- orthorhombic CdZrN2 [No. 33], N vacancy (V_N): ML-DFT-HSE06 (remark: further charges may be stable) charge-state transition level (+/0) referenced to the VBM 2.44 eV
- orthorhombic KNa2BO3 [No. 59], N substitutional on O (N_O): ML-DD-RSH-CAM (remark: further charges may be stable) charge-state transition level (+/0) referenced to the VBM 1.38 eV
- tetragonal AlF3 (aluminum trifluoride) [No. 92], Br substitutional on Al (Br_Al): ML-r²SCAN+rVV10 with HSE06 band edges (remark: further charges may be stable) charge-state transition level (+/0) referenced to the VBM 3.21 eV
- tetragonal SrCaFeO3Cl [No. 129], F substitutional on O (F_O): ML-DFT-HSE06 (remark: further charges may be stable) charge-state transition level (+/0) referenced to the VBM 2.99 eV